Predictions of a model fitted to DFT for real and hypothetical materials (not simulated directly).

[ML-r2SCAN] a-Ga₀.₈₁Al₀.₁₉O₀.₈₃N₀.₄₄₇ (remark: a learned potential made the glass): formation energy = -1.82 eV per atom
[ML-r2SCAN] amorphous 81.7SiO₂-14.2Y₂O₃-4.1La₂O₃ (mol%) (remark: a learned potential made the glass): formation energy = -3.18 eV per atom
[ML-r2SCAN+D3] a-Si₂₈Ge₂₈Ga₁₅S₂₉ (remark: a learned potential made the glass): formation energy = -0.27 eV per atom
[ML-r2SCAN] amorphous Si46Ti30Ta24 oxide (remark: a learned potential made the glass): formation energy = -2.93 eV per atom
[ML-r2SCAN] amorphous 71.8SiO₂-14.7La₂O₃-13.5Y₂O₃ (mol%) (remark: a learned potential made the glass): formation energy = -3.32 eV per atom
[ML-r2SCAN+D3] a-Ga₆Te₈₀Se₁₄ (remark: a learned potential made the glass): formation energy = 0.04 eV per atom
[ML-r2SCAN+D3] a-Sb₆Ga₉Se₈₅ (remark: a learned potential made the glass): formation energy = -0.08 eV per atom
[ML-r2SCAN] a-Al₀.₇₅Si₀.₂₅O₀.₈₂₉N₀.₅₃ (remark: a learned potential made the glass): formation energy = -2.28 eV per atom
[ML-r2SCAN+D3] a-As₂₉Ge₁₇Te₄₂Se₁₂ (remark: a learned potential made the glass): formation energy = 0.06 eV per atom
[ML-r2SCAN] a-Si₀.₄Al₀.₃₉La₀.₂₁O₀.₉₅₉N₀.₄₉₄ (remark: a learned potential made the glass): formation energy = -2.50 eV per atom
[ML-r2SCAN] amorphous As91Sr9 oxide (remark: a learned potential made the glass): formation energy = -1.88 eV per atom
[ML-r2SCAN+D3] a-Al₁₂Sb₈Se₈₀ (remark: a learned potential made the glass): formation energy = -0.18 eV per atom
[ML-r2SCAN+D3] a-Al₂₈As₁₀S₅₀Te₁₂ (remark: a learned potential made the glass): formation energy = -0.72 eV per atom
[ML-r2SCAN+D3] amorphous Sb14Se86 (remark: a learned potential made the glass): formation energy = 0.03 eV per atom
[ML-r2SCAN+D3] a-Sb₁₇Ge₄Te₆₄Se₁₅ (remark: a learned potential made the glass): formation energy = 0.02 eV per atom
[ML-r2SCAN] amorphous Si48Ti35Y17 oxynitride with 37% N (remark: a learned potential made the glass): formation energy = -2.38 eV per atom
[ML-r2SCAN+D3] a-Sb₂₇Ge₂₄Se₃₄Te₁₅ (remark: a learned potential made the glass): formation energy = -0.06 eV per atom
[ML-r2SCAN+D3] a-Sb₁₅As₁₁Ge₁₃S₃₈Te₂₃ (remark: a learned potential made the glass): formation energy = -0.11 eV per atom
[ML-r2SCAN] amorphous 83SiO₂-17SrO (mol%) (remark: a learned potential made the glass): formation energy = -2.99 eV per atom
[ML-r2SCAN+D3] a-As₃₄Si₂₃Hg₉Ga₃₄ (remark: a learned potential made the glass): formation energy = -0.33 eV per atom
[ML-r2SCAN+D3] amorphous As33Sb13Te54 (remark: a learned potential made the glass): formation energy = 0.09 eV per atom
[ML-r2SCAN] amorphous 33.6Ta₂O₅-36.1GeO₂-16.4Al₂O₃-13.9Sc₂O₃ (mol%) (remark: a learned potential made the glass): formation energy = -2.90 eV per atom
[ML-r2SCAN+D3] a-Sb₁₆Ge₁₆S₅₄Se₁₄ (remark: a learned potential made the glass): formation energy = -0.21 eV per atom
[ML-r2SCAN] amorphous 91.3SiO₂-8.7La₂O₃ (mol%) (remark: a learned potential made the glass): formation energy = -3.04 eV per atom